Estimated by a model fitted to DFT

| crystal | method | remark | work of separation [J/m^2] |
|---|---|---|---|
| Ti3AlC(100)/PdCu3(100) interface | ML-estimated r²SCAN+rVV10 | - | 3.54 |
| SrS2(001)/BaHCl(001) interface | ML-estimated r²SCAN+rVV10 | - | 0.43 |
| P63/mmc Re(0001) on Cmcm TiSi2(001) | ML-estimated r²SCAN+rVV10 | - | 4.28 |
| W-terminated WC(0001)–Ca(111) interface | ML-estimated r²SCAN+rVV10 | this method has passed no lab check, and failed one on pairs that react | 2.27 |
| R-3m Y2C(0001) on F-43m AlSb(110) | ML-estimated r²SCAN+rVV10 | this method failed a lab check: work of separation | 1.9 |
| TaSe3(001)/tetragonal ZrO2(101) interface | ML-estimated r²SCAN+rVV10 | this method failed a lab check: work of separation | 0.33 |
| Nb5Si3(101)/CaCO3(10-11) interface | ML-estimated r²SCAN+rVV10 | this method failed a lab check: work of separation | 1.02 |
| tetragonal HfO2(100)/MgTiO3(01-12) interface | ML-estimated r²SCAN+rVV10 | - | 2.27 |
| Ti(0001)/YGe(010) interface | ML-estimated r²SCAN+rVV10 | - | 3.19 |
| K(110)/Si3Ge(110) [diamond structure (100)] interface | ML-estimated r²SCAN+rVV10 | this method failed a lab check: work of separation | 1.54 |
| R-3m B13C2(01-15) on P63/mmc Ti(10-10) | ML-estimated r²SCAN+rVV10 | - | 6.19 |
| Pnma SrNbO3(101) on Pnma Ir2Si(100) | ML-estimated r²SCAN+rVV10 | - | 3.34 |
| Fm-3m HoS(100) on Fm-3m SnF3(100) | ML-estimated r²SCAN+rVV10 | this method failed a lab check: work of separation | 1.73 |
| MgB2(0001)/KSmS2(0001) interface | ML-estimated r²SCAN+rVV10 | this method failed a lab check: work of separation | 0.51 |
| PbZrO3(100)/Cu2S(101) interface | ML-estimated r²SCAN+rVV10 | - | 0.97 |
| Ta2Si(101)–Li(110) interface | ML-estimated r²SCAN+rVV10 | this method has passed no lab check, and failed one on pairs that react | 2 |
| PbF2(111)/BaS3(100) interface | ML-estimated r²SCAN+rVV10 | - | 0.67 |
| Sn(100) on TiO2-ended BaTiO3(001) (cubic perovskite structure) | ML-estimated r²SCAN+rVV10 | this method failed a lab check: a work of adhesion's change between two substrates | 0.75 |
| Li3Sb(111)/cubic GaN(110) interface | ML-estimated r²SCAN+rVV10 | - | 1.25 |
| Ti2O(10-10)/hexagonal GaN(11-20) interface | ML-estimated r²SCAN+rVV10 | this method failed a lab check: work of separation | 3.58 |
| P63/mmc Zr3Al3C5(0001) on Fdd2 PtF4(100) | ML-estimated r²SCAN+rVV10 | this method failed a lab check: work of separation | 4.21 |
| PdGe(111)/NiAl(110) interface | ML-estimated r²SCAN+rVV10 | - | 2.35 |
| Cmcm CaAg(111) on Cmcm YGe(010) | ML-estimated r²SCAN+rVV10 | - | 1.62 |
| BaCl2(100)/HfGeO4(001) interface | ML-estimated r²SCAN+rVV10 | - | 0.59 |
| ZnTe(110)/SrN6(011) interface | ML-estimated r²SCAN+rVV10 | - | 0.49 |
| α-W(110)/TaSe3(10-2) interface | ML-estimated r²SCAN+rVV10 | - | 2.25 |
| LaCuO3(11-20)/LiO(11-20) interface | ML-estimated r²SCAN+rVV10 | this method failed a lab check: work of separation | 1.9 |
| LaPb3(110)/cubic ZrO2(110) interface | ML-estimated r²SCAN+rVV10 | this method failed a lab check: work of separation | 1.51 |
| NiSi(111)/AlNbO4(110) interface | ML-estimated r²SCAN+rVV10 | this method failed a lab check: work of separation | 1.71 |
| P-3m1 Co2AlSi2(0001) on R-3m As(0001) | ML-estimated r²SCAN+rVV10 | - | 0.78 |
| Pm-3m TmMg(110) on Fd-3m ZrMo2(110) | ML-estimated r²SCAN+rVV10 | - | 3.37 |
| Ba3As2O8(01-12)/Sb2Se3(100) interface | ML-estimated r²SCAN+rVV10 | - | 0.44 |